According to ML-r2SCAN+rVV10, a neutral selenium vacancy in triclinic Ni₃Ge₄IrSe₄ in No. 1 (under selenium-rich conditions) has an energy of formation of 2.60 eV.